Neural-network predictions for materials that may not exist (not first-principles results)

Q: What does ML-r²SCAN give for MgPd5Sn4 in P4/mmm, tetragonal?
A: The reflectivity (550 nm) is 64 %.

Q: What does ML-r2SCAN+U give for La4PrMn3O12 in R-3m, rhombohedral (at 300 K)?
A: The specific-heat-weighted anharmonic phonon linewidth in percent of frequency is 4.6.

Q: What does ML-r2SCAN shifted to the HSE06 gap give for K2BrClF8 in Immm?
A: The n at 589 nm is 1.6.

Task: estimate the ML-r2SCAN + spin-orbit coupling result for Li2MgP4O12 in Pnma.
Answer: spin splitting of the conduction band 0 meV